Crystal, Space group, System, Theory, Remark, Result
SiSeF8, P-42_1m, F_i, ML-r2SCAN with HSE06 band edges, further charges may be stable, (0/-1) level relative to the valence band maximum 2.60 eV
DyTe7V5, Imm2, -, ML-r²SCAN, -, incompressibility 54 GPa
InLiO2, Fd-3m, Si_O, ML-HSE06, further charges may be stable, (+1/0) level relative to the valence band maximum 3.01 eV
ScK3Si2O7, P6_3/mmc, -, ML-r²SCAN, -, hole effective mass mp* 2.01 m_0
SnCdMg, Imm2, -, ML-PBEsol + SOC, -, intrinsic resistivity at 300 K 22.7 micro-ohm cm
Zr4InGa2Si3P2, Pmma, -, ML-r²SCAN, -, modulus of elasticity in shear 80 GPa
HfNa3F7, P2/m, at 300 K, ML-r²SCAN, -, kL (no isotope scattering) 1.10 W m⁻¹ K⁻¹
Pnma Ca2Sn(100) on Pnma SrZrO3(010), -, -, ML-r2SCAN+rVV10, this method failed a lab check, ideal work of separation 1.62 J m⁻²
Ir2RuTi, P4/mmm, -, ML-HSE06, -, predicted energy band gap 0.00 eV
junction between In0.3125Ga0.6875P0.5625Sb0.4375 and In0.625Ga0.375As0.0625P0.9375 on GaAs(001), -, -, ML-HSE06 + SOC, this method failed a lab check, electron barrier from In0.3125Ga0.6875P0.5625Sb0.4375 into In0.625Ga0.375As0.0625P0.9375 -0.20 eV
tetragonal Ni3P(100) grown on tetragonal ZnP2(001), -, -, ML-r2SCAN+rVV10, this method failed a lab check, ideal work of separation 1.96 J m⁻²
Ga3Pd4La2, C2/m, -, ML-r²SCAN, -, modulus of elasticity in shear 26.1 GPa